A fitted model's guesses for materials that may not exist (not calculations)

Ti3Tc2In [P4/mmm]
functional: ML-r²SCAN
plasma energy in r2SCAN: 3.48 eV